# A fitted model's guesses for possibly hypothetical materials

ML-r2SCAN meta-GGA run on SrPd2(111) (space group Fd-3m) finished: work function = 2.47 eV
ML-r²SCAN+rVV10 with HSE06 band edges run on orthorhombic Sr2Sn(001)/monoclinic Ga2O3(100) finished: valence offset (film less substrate) = 4.21 eV
ML-r²SCAN+rVV10 run on SiBCP (space group Pmn2_1) finished: formation energy = -0.29 eV per atom
ML-r2SCAN meta-GGA run on Be4Zn4Si3C7 (space group R-3m) finished: formation energy = 0.06 eV per atom
ML-r2SCAN meta-GGA run on CaCu3 (space group Cmcm) finished: plasma frequency = 5.24 eV
ML-r²SCAN+rVV10 run on Sc3AsSe6(111) (space group C2/c) finished: surface energy = 0.49 J/m²
ML-r²SCAN+rVV10 run on Cu(111)/CaTiO3(001) stack (remark: this method failed a lab check) finished: work of separation = 0.93 J/m²
ML-r²SCAN+rVV10 with HSE06 band edges run on AlB2-type ThNi2(10-11)/cubic Si(100) stack (remark: this method failed a lab check) finished: electron barrier = 0.51 eV
ML-r²SCAN with HSE06's shift run on amorphous Fe70Hf30 oxynitride with 39% N (remark: a learned potential made the glass; this method failed a lab check) finished: estimated Tauc gap = 3.11 eV
ML-r2SCAN meta-GGA run on CrAs (space group Pmmn) finished: plasma frequency = 2.80 eV
ML-HSE06 with spin-orbit coupling where it matters, averaged at 300 K, over all directions run on Ag2MgGeS4 (space group I-42m) finished: mean hole mass in HSE06 = 1.16 mₑ
an ML model of a learned potential run on amorphous Se-Si-Sb (7 at.% Si and 4 at.% Sb, balance Se) finished: density = 4.00 g/cm³
ML-r²SCAN+rVV10 with HSE06 band edges run on Cu(111) on Li3PO4(010) (lithiophosphate structure) finished: electron barrier = 4.43 eV
ML-r2SCAN meta-GGA run on TiAl3V3SbRh4 (space group Imm2) finished: plasma frequency = 1.49 eV
ML-r²SCAN+U run on Sr2Fe2(NO4)3F2 (space group P-1) finished: bulk modulus = 44.4 GPa
ML-r²SCAN+rVV10 run on Y5RuAu2(111) (space group P2/m) finished: work function = 3.12 eV